Machine-learning estimates, not calculations

Fm-3m Au(111) on P63/mmc ZrNi3(10-10); ML-r²SCAN+rVV10; interfacial work of separation 3.3 J/m^2
Rh₂P(111) deposited on hexagonal Co(101̄1); ML-r²SCAN+rVV10; interfacial work of separation 2.9 J/m^2
P-3m1 TiTe2(0001) on Pnma Ni2Si(001); ML-r²SCAN+rVV10; interfacial work of separation 1.2 J/m^2
Ir₃Ge₇(100) deposited on PrOCl(001); ML-r²SCAN+rVV10 (remark: this method failed a lab check: work of separation); interfacial work of separation 0.4 J/m^2
HoRh(111) deposited on FePd(101); ML-r²SCAN+rVV10; interfacial work of separation 3.3 J/m^2
Pt(111) deposited on TiGe₂(001); ML-r²SCAN+rVV10; interfacial work of separation 4.7 J/m^2
Mo₂C(101) deposited on Pt(110); ML-r²SCAN+rVV10; interfacial work of separation 5 J/m^2
RbLaO₂(101̄4) deposited on Ca₄Sb₂O(001); ML-r²SCAN+rVV10; interfacial work of separation 0.6 J/m^2
Rh(111) deposited on CaSe(100); ML-r²SCAN+rVV10 (remark: this method failed a lab check: work of separation); interfacial work of separation 1.4 J/m^2
Pnnm PtGe2(010) on P-6m2 WC(10-11); ML-r²SCAN+rVV10; interfacial work of separation 3 J/m^2
R3m KBrO3(11-20) on Pnma Ca2Sn(001); ML-r²SCAN+rVV10; interfacial work of separation 1.2 J/m^2
Os(0001)–Co2Si-type Ni₂Si(101) interface; ML-r²SCAN+rVV10 (remark: this method has passed no lab check, and failed one on pairs that react); interfacial work of separation 4.8 J/m^2
NbRu(111) deposited on Os(101̄1); ML-r²SCAN+rVV10; interfacial work of separation 5.8 J/m^2
Ta₃AlC₂(0001) deposited on CeO₂(110); ML-r²SCAN+rVV10 (remark: this method failed a lab check: work of separation); interfacial work of separation 2.9 J/m^2
TbAs(100) deposited on ThNi₂(101̄1); ML-r²SCAN+rVV10; interfacial work of separation 2 J/m^2
I4/mmm TiAl3(001) on P43212 SiO2(001); ML-r²SCAN+rVV10 (remark: this method failed a lab check: work of separation); interfacial work of separation 2.5 J/m^2